Predictions of a model fitted to DFT for possibly hypothetical materials (not calculations):

At the ML-r2SCAN+rVV10 level, NbTe₂I₂ in bilayer form (remark: this method failed a lab check) shows a work of separation of 0.238 J/m².
At the ML-r2SCAN+rVV10 level, Ta₂Te₃O₁₀ in bilayer form (remark: this method failed a lab check) shows a work of separation of 0.524 J/m².
According to ML-r2SCAN+rVV10, Al₃Se₄ in bilayer form (remark: this method failed a lab check) has a work of separation of 0.266 J/m².
According to ML-r2SCAN+rVV10, LuOCl in bilayer form (remark: this method failed a lab check) has a work of separation of 0.295 J/m².
According to ML-r2SCAN+rVV10, bilayer GeP2Se4 (remark: this method failed a lab check) has a work of separation of 0.292 J/m².
At the ML-r2SCAN+rVV10 level, SnPS₃ in bilayer form (remark: this method failed a lab check) shows a work of separation of 0.241 J/m².
At the ML-r2SCAN+rVV10 level, TaCoTe₄ in bilayer form (remark: this method failed a lab check) shows a work of separation of 0.357 J/m².
According to ML-r2SCAN+rVV10, TaCoTe₂ in bilayer form (remark: this method failed a lab check) has a work of separation of 0.372 J/m².
At the ML-r2SCAN+rVV10 level, MnAs₂S₄ in bilayer form (remark: this method failed a lab check) shows a work of separation of 0.299 J/m².
According to ML-r2SCAN+rVV10, SrHBr in bilayer form (remark: this method failed a lab check) has a work of separation of 0.320 J/m².
At the ML-r2SCAN+rVV10 level, Au₂Te₃O₁₀ in bilayer form (remark: this method failed a lab check) shows a work of separation of 0.583 J/m².
According to ML-r2SCAN+rVV10, CuCl₂ in bilayer form (remark: this method failed a lab check) has a work of separation of 0.211 J/m².
At the ML-r2SCAN+rVV10 level, HgBr₂ in bilayer form (remark: this method failed a lab check) shows a work of separation of 0.234 J/m².
According to ML-r2SCAN+rVV10, bilayer Pd2InS3 (remark: this method failed a lab check) has a work of separation of 0.522 J/m².
According to ML-r2SCAN+rVV10, Ta₂CSe₂ (1T polytype, 2 layers) (remark: this method failed a lab check) has a work of separation of 0.374 J/m².
According to ML-r2SCAN+rVV10, bilayer Nb2SiTe4 (remark: this method failed a lab check) has a work of separation of 0.327 J/m².
At the ML-r2SCAN+rVV10 level, TaTe₂ in bilayer form (remark: this method failed a lab check) shows a work of separation of 0.413 J/m².
According to ML-r2SCAN+rVV10, TcCl₃ in bilayer form (remark: this method failed a lab check) has a work of separation of 0.226 J/m².
At the ML-r2SCAN+rVV10 level, VGeI₃ in bilayer form (remark: this method failed a lab check) shows a work of separation of 0.217 J/m².
At the ML-r2SCAN+rVV10 level, TaO(OH)₂ in bilayer form (remark: this method failed a lab check) shows a work of separation of 0.818 J/m².
At the ML-r2SCAN+rVV10 level, LuAgP₂Se₆ in bilayer form (remark: this method failed a lab check) shows a work of separation of 0.256 J/m².
At the ML-r2SCAN+rVV10 level, bilayer NbTe2 (remark: this method failed a lab check) shows a work of separation of 0.452 J/m².
According to ML-r2SCAN+rVV10, bilayer Ta3SeI7 (remark: this method failed a lab check) has a work of separation of 0.264 J/m².
According to ML-r2SCAN+rVV10, Re₂InS₄ in bilayer form (remark: this method failed a lab check) has a work of separation of 0.376 J/m².
At the ML-r2SCAN+rVV10 level, BiAsO₃ in bilayer form (remark: this method failed a lab check) shows a work of separation of 0.372 J/m².
At the ML-r2SCAN+rVV10 level, CuC₂S₂O₆F₆ in bilayer form (remark: this method failed a lab check) shows a work of separation of 0.162 J/m².
At the ML-r2SCAN+rVV10 level, Ta₂PtSe₆ in bilayer form (remark: this method failed a lab check) shows a work of separation of 0.343 J/m².
At the ML-r2SCAN+rVV10 level, bilayer CrPS4 (remark: this method failed a lab check) shows a work of separation of 0.254 J/m².
According to ML-r2SCAN+rVV10, Bi₂CuS₄ in bilayer form (remark: this method failed a lab check) has a work of separation of 0.383 J/m².
According to ML-r2SCAN+rVV10, TaS₃ in bilayer form (remark: this method failed a lab check) has a work of separation of 0.345 J/m².
At the ML-r2SCAN+rVV10 level, V₂AgS₄ in bilayer form (remark: this method failed a lab check) shows a work of separation of 0.438 J/m².
According to ML-r2SCAN+rVV10, CrCuTi₂S₆ in bilayer form (remark: this method failed a lab check) has a work of separation of 0.359 J/m².